Surrogate-model predictions

Q: What does ML-predicted r2SCAN+rVV10 give for a film of cubic SrF2(110) on tetragonal Ga2AsP(100) [zincblende (110)]?
A: The ideal work of separation is 0.81 J m⁻².

Q: What does ML-predicted r2SCAN+rVV10 give for Pnma NdScO3(101) on I-4 ZnGa2Se4(001)?
A: The ideal work of separation is 1.74 J m⁻².

Q: What does ML-predicted r2SCAN+rVV10 give for P4/mmm TiAl(101) on Pm-3m Sr3SnO(100)?
A: The ideal work of separation is 1.73 J m⁻².

Q: What does ML-predicted r2SCAN+rVV10 give for a film of monoclinic SrGa4O7(100) on orthorhombic TlF3(010)?
A: The ideal work of separation is 1.12 J m⁻².

Q: What does ML-predicted r2SCAN+rVV10 give for a film of fcc Rh(111) on α-Pt2Si(112)?
A: The ideal work of separation is 3.78 J m⁻².

Task: estimate the ML-predicted r2SCAN+rVV10 result for ZnO(11−20) with an Ir(111) overlayer (remark: this method failed a lab check: a work of adhesion's change between two substrates).
Answer: ideal work of separation 1.53 J m⁻²

Task: estimate the ML-predicted r2SCAN+rVV10 result for Cmcm NiB(111) on P4/mmm NbRu(101).
Answer: ideal work of separation 4.51 J m⁻²

Q: What does ML-predicted r2SCAN+rVV10 give for a film of trigonal BaMg2As2(0001) on cubic PbSe(111)?
A: The ideal work of separation is 0.8 J m⁻².

Task: estimate the ML-predicted r2SCAN+rVV10 result for a film of cubic TbHg(100) on fcc Rh(111).
Answer: ideal work of separation 4.21 J m⁻²

Task: estimate the ML-predicted r2SCAN+rVV10 result for a film of rhombohedral Bi2GeTe4(0001) on anti-Ruddlesden-Popper Ca4P2O(101).
Answer: ideal work of separation 0.64 J m⁻²

Q: What does ML-predicted r2SCAN+rVV10 give for a film of hexagonal Ti(0001) on monoclinic TaAs2(10-1)?
A: The ideal work of separation is 3.94 J m⁻².

Q: What does ML-predicted r2SCAN+rVV10 give for Cr(110) on PtCoO2(01−12) (delafossite structure) (remark: this method has passed no lab check, and failed one on pairs that react)?
A: The ideal work of separation is 3.7 J m⁻².